Surrogate-model predictions

TiAl(001) on ScAl3(100) | ML-r²SCAN+rVV10 | separation work 4.86 J m-2
TiTc(100) on W2C(111) | ML-r²SCAN+rVV10 | separation work 5.72 J m-2
CuSe2(101) on NaLuS2(10-14) | ML-r²SCAN+rVV10 (remark: this method failed a lab check: work of separation) | separation work 0.42 J m-2
Li(110) on Ga2O3(0001) (corundum structure) | ML-r²SCAN+rVV10 (remark: this method failed a lab check: a work of adhesion's change between two substrates) | ideal work of separation (W_sep) 2.57 J m-2